ML estimates for materials that may not exist

cesium indium phosphide (Cs3InP2) (P21/c) by ML-r2SCAN+rVV10 => predicted band gap 1.24 eV